Estimates for ideal, clean interfaces

* rock salt-type MgO(001) covered by Ce(001): surrogate r2SCAN+rVV10 (remark: this method failed a lab check: a work of adhesion's change between two substrates) work of separation 0.8 J m-2
* P6/mmm ThNi2(0001) on P63/mmc ScTe(10-13): surrogate r2SCAN+rVV10 work of separation 2.9 J m-2